ML estimates (not simulated directly).

We ran ML-DFT (r2SCAN) on Fe2Ga3 in P1 and found that its average linear thermal expansion coefficient at 300 K is 16 ×10⁻⁶ K⁻¹.
When Al2BiWAuO9 in P2_12_12_1 is calculated with ML-r2SCAN, quasi-harmonic to first order, the direction-averaged linear expansion coefficient αL(300 K) computed with the r2SCAN functional is 7 ×10⁻⁶ K⁻¹.
When CdGa4As4S in R3m is calculated with ML-r2SCAN, quasi-harmonic to first order, the direction-averaged linear expansion coefficient αL(300 K) computed with the r2SCAN functional is 6 ×10⁻⁶ K⁻¹.
We ran ML-r2SCAN, quasi-harmonic to first order on MgHf2N3 in Pnma and found that its direction-averaged linear expansion coefficient αL(300 K) computed with the r2SCAN functional is 7 ×10⁻⁶ K⁻¹.
We ran ML-r2SCAN, quasi-harmonic to first order on Sc3PtCo4 in Im-3m and found that its direction-averaged linear expansion coefficient αL(300 K) computed with the r2SCAN functional is 11 ×10⁻⁶ K⁻¹.
We ran ML-r2SCAN+rVV10, quasi-harmonic to first order on KCl in Fm-3m and found that its direction-averaged linear expansion coefficient αL(300 K) computed with the r2SCAN functional is 31 ×10⁻⁶ K⁻¹.
We ran ML-r2SCAN+rVV10 on Sn2MnTe4 in R-3m and found that its average linear thermal expansion coefficient at 300 K is 15 ×10⁻⁶ K⁻¹.
We ran ML-r2SCAN, quasi-harmonic to first order on Ca8CuGePd6 in P-4 and found that its direction-averaged linear expansion coefficient αL(300 K) computed with the r2SCAN functional is 17 ×10⁻⁶ K⁻¹.